Approximate values from a learned model (not calculations):

ML-RPBE predicts that the Ru3Mo(0001) surface (space group P-6m2, no. 187) has an energy of adsorption of CO (GGA-RPBE) of -1.6 eV.

ML-RPBE gives the CdNb2C(10-12) surface (space group P63/mmc, no. 194) a hydrogen adsorption energy calculated with the RPBE functional of -0.9 eV.